Approximate values from a learned model for known or invented materials (not calculations):

We ran ML-r2SCAN+rVV10 on orthorhombic InGaN₂(010) [wurtzite (10-10)] with an orthorhombic InGaN₂(100) [wurtzite (11-20)] overlayer (remark: this method failed a lab check) and found that its W_sep is 2.13 J m⁻².